Estimated by a model fitted to DFT

| Crystal | Theory | Remark | Work of separation [J/m²] |
|---|---|---|---|
| Cd(0001) in contact with LaPO4(010) | estimated r2SCAN+rVV10 | this method failed a lab check: a work of adhesion's change between two substrates | 0.4 |
| Mg(0001) in contact with Ta2B(101) | estimated r2SCAN+rVV10 | this method has passed no lab check, and failed one on pairs that react | 2.6 |
| Ba(110) in contact with brookite-type TiO2(001) | estimated r2SCAN+rVV10 | this method failed a lab check: a work of adhesion's change between two substrates | 1.7 |
| FeB-type ZrGe(001) deposited on orthorhombic Pd3Te2(110) | estimated r2SCAN+rVV10 | - | 2.3 |
| Pnma PdSi(111) on P63/mmc Dy(0001) | estimated r2SCAN+rVV10 | - | 3.3 |
| cubic ZrB12(110) deposited on rock-salt InTe(110) | estimated r2SCAN+rVV10 | - | 1.7 |
| cubic TiRu(111) deposited on hexagonal Pm(0001) | estimated r2SCAN+rVV10 | - | 3.6 |
| Sr(111) in contact with B-terminated ZrB2(0001) | estimated r2SCAN+rVV10 | this method has passed no lab check, and failed one on pairs that react | 3.3 |
| cubic HfRu(111) deposited on rhombohedral NaLuS2(10-14) | estimated r2SCAN+rVV10 | this method failed a lab check: work of separation | 1.8 |
| cubic LaZn(100) deposited on cementite-type Cr3C(011) | estimated r2SCAN+rVV10 | - | 3.4 |
| hexagonal Ta2AlC(0001) deposited on tetragonal Sr2Nb5O9(001) | estimated r2SCAN+rVV10 | - | 2.2 |
| orthorhombic Mo2C(111) deposited on CrB-type TaB(010) | estimated r2SCAN+rVV10 | - | 5.1 |
| cubic ZrRh3(111) deposited on hexagonal AuSn(0001) | estimated r2SCAN+rVV10 | - | 3.2 |
| Pnma IrGe(001) on P63/mmc AuSn(0001) | estimated r2SCAN+rVV10 | - | 2.2 |
| I4/mcm TlSe(211) on I4/mmm Na2HgO2(001) | estimated r2SCAN+rVV10 | - | 0.3 |
| monoclinic HfS3(001) deposited on tetragonal Ba2HfS4(001) | estimated r2SCAN+rVV10 | - | 0.3 |
| I4/mcm Ta2Ni(110) on R-3 CaPdF6(01-12) | estimated r2SCAN+rVV10 | this method failed a lab check: work of separation | 6.3 |
| cubic CdSe(100) deposited on cubic Mg3NF3(100) | estimated r2SCAN+rVV10 | - | 0.8 |
| trigonal Co2AlSi2(0001) deposited on cubic CoGa(111) | estimated r2SCAN+rVV10 | - | 5.3 |
| fluorite-type NiSi2(110) deposited on cubic CuBr(110) | estimated r2SCAN+rVV10 | this method failed a lab check: work of separation | 1.2 |
| hexagonal V2AlC(0001) deposited on trigonal GeO2(10-11) | estimated r2SCAN+rVV10 | this method failed a lab check: work of separation | 3 |
| Na(110) in contact with rutile-type TiO2(101) | estimated r2SCAN+rVV10 | this method failed a lab check: a work of adhesion's change between two substrates | 1.2 |
| monoclinic Nb2Se(001) deposited on tetragonal CdSiAs2(110) | estimated r2SCAN+rVV10 | this method failed a lab check: work of separation | 0.8 |
| monoclinic ScNbO4(110) deposited on cubic CsAu(110) | estimated r2SCAN+rVV10 | - | 0.5 |